GaN(10$\bar{1}$0) with an Y$_3$Si$_5$ overlayer was studied in ML-r²SCAN with HSE06 band edges (remark: this method failed a lab check), where its electron injection barrier equals 0.7 eV.